1. Y2TaIr4P3 [P-4m2]: ML-r²SCAN maximum plasma energy ħω_p 2.6 eV